Pnma CoB(001) on I41/a SrWO4(001), fit 2
functional: ML-r2SCAN+rVV10 with HSE06 band edges
remark: this method failed a lab check
n-type Schottky barrier height: 1.51 eV

Pm-3n V3Si(100) on I4/mmm Ba2ZrO4(001), fit 2
functional: ML-r2SCAN+rVV10 with HSE06 band edges
remark: this method failed a lab check
n-type Schottky barrier height: 0.54 eV

Cd(10-10) [P63/mmc] deposited on K2Se(111) [Fm-3m]
functional: ML-r2SCAN+rVV10 with HSE06 band edges
remark: this method failed a lab check
n-type Schottky barrier height: 0.87 eV

IrO2(110) [P42/mnm] deposited on CaMg2As2(0001) [P-3m1]
functional: ML-r2SCAN+rVV10 with HSE06 band edges
remark: this method failed a lab check
n-type Schottky barrier height: 1.31 eV

P63/mmc Ru(10-11) on Cmc21 ZrGeTe4(010)
functional: ML-r2SCAN+rVV10 with HSE06 band edges
remark: this method failed a lab check
n-type Schottky barrier height: 0.28 eV

Pt2B(0001) [P63/mmc] deposited on AgYTe2(101) [P-421m]
functional: ML-r2SCAN+rVV10 with HSE06 band edges
remark: this method failed a lab check
n-type Schottky barrier height: 0.79 eV

Pt6Si5(001) [P21/m] deposited on Bi2OS2(001) [P4/nmm]
functional: ML-r2SCAN+rVV10 with HSE06 band edges
remark: this method failed a lab check
n-type Schottky barrier height: -0.33 eV

Hf(10-10) [P63/mmc] deposited on BaF2(111) [Fm-3m]
functional: ML-r2SCAN+rVV10 with HSE06 band edges
remark: this method failed a lab check
n-type Schottky barrier height: 1.76 eV

NbAs(103) [I41md] deposited on Y3Al5O12(110) [Ia-3d]
functional: ML-r2SCAN+rVV10 with HSE06 band edges
remark: this method failed a lab check
n-type Schottky barrier height: 2.69 eV

Sc2C(01-11) [P-3m1] deposited on PbF4(001) [I4/mmm]
functional: ML-r2SCAN+rVV10 with HSE06 band edges
remark: this method failed a lab check
n-type Schottky barrier height: -0.01 eV

ScAl3(111) [Pm-3m] deposited on ZnS(100) [F-43m]
functional: ML-r2SCAN+rVV10 with HSE06 band edges
remark: this method failed a lab check
n-type Schottky barrier height: 1.56 eV

Mo5Si3(100) [I4/mcm] deposited on AcCl3(10-10) [P63/m]
functional: ML-r2SCAN+rVV10 with HSE06 band edges
remark: this method failed a lab check
n-type Schottky barrier height: 1.68 eV

Pnnm NiSb2(110) on P-3m1 MgBe2N2(0001)
functional: ML-r2SCAN+rVV10 with HSE06 band edges
remark: this method failed a lab check
n-type Schottky barrier height: 4.24 eV

Fm-3m Pt(111) on Pnma MgB4(100)
functional: ML-r2SCAN+rVV10 with HSE06 band edges
remark: this method failed a lab check
n-type Schottky barrier height: 1.19 eV

IrO2(110) [P42/mnm] deposited on InGaSb2(100) [P-4m2] [zincblende (110)], coincidence cell 2
functional: ML-r2SCAN+rVV10 with HSE06 band edges
remark: this method failed a lab check
n-type Schottky barrier height: 0.07 eV

Pm-3m ScPt3(110) on Pnma Cs2S(100)
functional: ML-r2SCAN+rVV10 with HSE06 band edges
remark: this method failed a lab check
n-type Schottky barrier height: 1.30 eV